Read every value below as a machine-learned estimate of what the stated method would give, not as a calculation or measurement. Some random noise has been added.

Within surrogate r2SCAN, the dopant segregation energy (positive if the dopant prefers the semiconductor interior to every interface site) for one nickel atom in an interstitial position where amorphous PrYO3 meets Ge(100) (remark: an idealized interface; a learned potential made the glass) comes to -0.8 eV.
The surrogate r2SCAN value of the segregation energy (dopant energy at the best interface site minus that inside the semiconductor) for bismuth on a host lattice site placed at the Au-on-Ge(111) interface (remark: an idealized interface) is -0.9 eV.
Going by surrogate r2SCAN, the segregation energy per atom (most stable interface position minus a position inside the semiconductor) for interstitial nitrogen at the interface that Si(110) forms with SrSi (remark: an idealized interface) should be -3.3 eV.
In the case of an interstitial aluminum atom at the interface of SiGe(110) with an overlayer of CoSi2 (remark: an idealized interface), the interfacial segregation energy from surrogate r2SCAN is -2.4 eV.
Method: surrogate r2SCAN; property: dopant segregation energy (best interface site relative to the semiconductor interior, negative if the interface is preferred); structure: the Pd_i defect placed at the ScZn-on-Si(100) interface (remark: an idealized interface); value: -2.8 eV.
Here the dopant segregation energy (positive if the dopant prefers the semiconductor interior to every interface site) for the V3Ge (relaxed from COD 1538974)/Si(110) interface with the tantalum interstitial (remark: an idealized interface) is given by surrogate r2SCAN as -2.39 eV.
